trigonal ScNb2N2 (P-3m1, No. 164) | ML-HSE06 | estimated band gap 0.00 eV
orthorhombic LaMn2SiC (Cmcm, No. 63) | ML-r2SCAN | bulk modulus 96 GPa
monoclinic Tl4ThTe4 (C2/m, No. 12), P_Te defect | ML-r2SCAN with HSE06 band edges (remark: further charges may be stable) | transition level above valence band (0/-1) 0.03 eV
Hg2SiSe4 (I-4), Se on Hg's site | ML-DD-RSH-CAM (remark: further charges may be stable) | transition level above valence band (0/-1) 1.47 eV